Output of a DFT surrogate for possibly hypothetical materials (not calculations)

At the ML-r2SCAN+rVV10 level, LiS₃Zr₂ (P3₁, no. 144) shows a shear modulus of 60 GPa.